1. Cr2CuMnO6 (212) in No. 1: ML-r2SCAN meta-GGA ionization energy 5.6 eV
2. FeNi3PPtO9 in I41md: ML-r2SCAN+U bulk modulus B 204 GPa
3. AgTaO3–Pb0.5Ba0.5HfO3 heterointerface grown on KTaO3(001): an ML model of a dielectric-dependent hybrid with spin–orbit coupling (remark: this method failed a lab check) conduction band offset ΔE_c (positive if lower in AgTaO3) 0.6 eV
4. Ba6Ir4Pd4Te2Y5 (0001) in No. 194: ML-r2SCAN meta-GGA γ_surf 0.4 J/m²
5. non-crystalline germanium-silicon-arsenic-tellurium (17 at.% Ge, 17 at.% Si, 5 at.% As and 61 at.% Te): ML-r2SCAN+D3 (remark: a learned potential made the glass) form. energy 0.1 eV/atom
6. Rh(111)/YPO4(100) (zircon structure) interface: ML-r2SCAN+rVV10 with HSE06 band edges Schottky barrier to the conduction band 4.0 eV
7. N3Nb2 in No. 206, V_N migration, path: the easiest: ML-r2SCAN on a learned potential's paths migration barrier E_m 1.9 eV
8. K3YHf2O7 in P2/c, (111) surface: ML-r2SCAN meta-GGA ionization energy 4.3 eV
9. Cd2O3Sr in No. 12, substitutional Mn on the O site (Mn_O): ML-r2SCAN with HSE06 band edges (remark: further charges may be stable) E(+/0) - E_VBM 2.0 eV
10. 2L-FeC2N2Te2: ML-r2SCAN+rVV10 (remark: this method failed a lab check) energy per unit area required to separate the layers 0.25 J/m²
11. AgNa2Ni4O22Rb3Te3 in No. 2: ML-r2SCAN+U m_h 9 m_e
12. Fe5Pd11Ti2V (100) in No. 4: ML-r2SCAN meta-GGA γ_surf 1.9 J/m²
13. AlInO5Sn in No. 9, O self-interstitial (O_i): ML-DD-RSH-CAM (remark: further charges may be stable) E(+/0) - E_VBM 2.3 eV
14. Br3H2Pd in No. 12: ML-r2SCAN+U+rVV10 predicted electronic band gap 0.4 eV
15. monolayer BiOI on Ag(100): ML-r2SCAN+rVV10 W_ad (unrelaxed) 0.5 J/m²
16. AgAsRh2 (011) in No. 11: ML-RPBE ΔE_H (RPBE) -0.3 eV
17. B13CoN3Ti2 in No. 15: ML-r2SCAN meta-GGA average linear thermal expansivity at T = 300 K 5 ppm/°C
18. Al4Ga2Ge3NbTi2 in No. 164: ML-r2SCAN meta-GGA average linear thermal expansivity at T = 300 K 12 ppm/°C
19. LaSc2N3 in P-3m1, Cr on Sc's site, in the growth that favours it most: ML-r2SCAN with HSE06 band edges (remark: further charges may be stable) formation energy with the Fermi level at midgap 1.1 eV
20. YMnFeB2 in I-4m2, (001) surface: ML-r2SCAN meta-GGA electron work function 2.5 eV
21. Cu4Ir3O16Si3 in No. 12: ML-HSE06, on the structure from r2SCAN+U high-frequency dielectric constant 5.3
22. Ga5Si2Y4 in No. 10: ML-r2SCAN meta-GGA bulk modulus B 77 GPa
23. MnP2V in No. 164: ML-r2SCAN meta-GGA bulk modulus B 104 GPa
24. Fe3N8Ti5 in No. 166: ML-r2SCAN meta-GGA (remark: without LO-TO splitting) highest-frequency Γ mode without LO–TO splitting 648 cm^-1